Predictions of a model fitted to DFT for possibly hypothetical materials.

## orthorhombic Ba3I2BrF3 [C222]
ML-r2SCAN+rVV10 shifted to the HSE06 gap results
Abbe number (νd): 34.3